Estimates for ideal, clean interfaces

Calculations on Pm-3m HoHg(110) on Pm-3m YZn(110) with ML-predicted r²SCAN+rVV10 yield an ideal work of separation (W$_{sep}$) of 2.42 J m-2.

Calculations on the NbRu(101)/PtSn(10-11) interface with ML-predicted r²SCAN+rVV10 yield an ideal work of separation (W$_{sep}$) of 3.3 J m-2.

Calculations on the Fe$_{3}$Al(100)/BiInO$_{3}$(110) interface with ML-predicted r²SCAN+rVV10 (remark: this method failed a lab check: work of separation) yield an ideal work of separation (W$_{sep}$) of 1.89 J m-2.

Calculations on Fm-3m La(111) on P63/mmc CaIn2P2(0001) with ML-predicted r²SCAN+rVV10 (remark: this method failed a lab check: work of separation) yield an ideal work of separation (W$_{sep}$) of 2.37 J m-2.

Calculations on the Mo$_{2}$GaC(0001)/monoclinic BiVO$_{4}$(11-1) interface with ML-predicted r²SCAN+rVV10 (remark: this method failed a lab check: work of separation) yield an ideal work of separation (W$_{sep}$) of 2.17 J m-2.

With ML-predicted r²SCAN+rVV10, we obtain for the hexagonal BN(0001)/Ca$_{2}$ZnN$_{2}$(110) interface an ideal work of separation (W$_{sep}$) of 0.26 J m-2.

With ML-predicted r²SCAN+rVV10, we obtain for the ZrGe$_{2}$(010)/KLuS$_{2}$(10-11) interface (remark: this method failed a lab check: work of separation) an ideal work of separation (W$_{sep}$) of 0.55 J m-2.

With ML-predicted r²SCAN+rVV10, we obtain for the NbIr(110)/V$_{6}$Si$_{5}$(010) interface an ideal work of separation (W$_{sep}$) of 4.86 J m-2.

With ML-predicted r²SCAN+rVV10, we obtain for Ni(111) on TiSi$_{2}$(001) (C49 type) (remark: this method has passed no lab check, and failed one on pairs that react) a separation work of 4.3 J m-2.

With ML-predicted r²SCAN+rVV10, we obtain for the Al(100)/LiC(101) interface (remark: this method failed a lab check: work of separation) an ideal work of separation (W$_{sep}$) of 0.42 J m-2.

Calculations on the Ti$_{2}$N(110)/TaSb$_{2}$(10-1) interface with ML-predicted r²SCAN+rVV10 yield an ideal work of separation (W$_{sep}$) of 2.96 J m-2.

Calculations on Cmcm HfTe5(010) on F-43m NdPdBi(110) with ML-predicted r²SCAN+rVV10 (remark: this method failed a lab check: work of separation) yield an ideal work of separation (W$_{sep}$) of 0.88 J m-2.

Calculations on the NbP(001)/BaO$_{2}$(001) interface with ML-predicted r²SCAN+rVV10 (remark: this method failed a lab check: work of separation) yield an ideal work of separation (W$_{sep}$) of 4.13 J m-2.

With ML-predicted r²SCAN+rVV10, we obtain for the Ni$_{3}$Se$_{2}$(10-11)/Nb$_{2}$Se$_{9}$(001) interface (remark: this method failed a lab check: work of separation) an ideal work of separation (W$_{sep}$) of 0.73 J m-2.

Calculations on the YCo$_{5}$(10-10)/Ho$_{2}$O$_{2}$Se(01-11) interface with ML-predicted r²SCAN+rVV10 (remark: this method failed a lab check: work of separation) yield an ideal work of separation (W$_{sep}$) of 2 J m-2.

Calculations on P4/nmm LaOF(001) on F-43m ScAuSn(100) with ML-predicted r²SCAN+rVV10 yield an ideal work of separation (W$_{sep}$) of 1.29 J m-2.

Calculations on the Al(110)/CoSn$_{2}$(100) interface with ML-predicted r²SCAN+rVV10 yield an ideal work of separation (W$_{sep}$) of 1.81 J m-2.

Calculations on the CoSn(10-10)/TaSi$_{2}$(10-11) interface with ML-predicted r²SCAN+rVV10 yield an ideal work of separation (W$_{sep}$) of 3.1 J m-2.

With ML-predicted r²SCAN+rVV10, we obtain for the cubic TaN(100)/RbTbS$_{2}$(10-14) interface (remark: this method failed a lab check: work of separation) an ideal work of separation (W$_{sep}$) of 0.96 J m-2.

Calculations on the PbBr$_{2}$(001)/K$_{2}$Pt(111) interface with ML-predicted r²SCAN+rVV10 yield an ideal work of separation (W$_{sep}$) of 0.58 J m-2.

With ML-predicted r²SCAN+rVV10, we obtain for the CsN$_{3}$(100)/CaF$_{2}$(111) interface an ideal work of separation (W$_{sep}$) of 0.35 J m-2.

Calculations on the TiRe(111)/Li$_{2}$Te(111) interface with ML-predicted r²SCAN+rVV10 (remark: this method failed a lab check: work of separation) yield an ideal work of separation (W$_{sep}$) of 1.7 J m-2.

With ML-predicted r²SCAN+rVV10, we obtain for Fdd2 Y3Ge5(011) on R-3m Ba3As2O8(01-15) (remark: this method failed a lab check: work of separation) an ideal work of separation (W$_{sep}$) of 1.05 J m-2.

With ML-predicted r²SCAN+rVV10, we obtain for the Hf$_{5}$Ge$_{3}$(10-11)/HoRh(110) interface an ideal work of separation (W$_{sep}$) of 3.07 J m-2.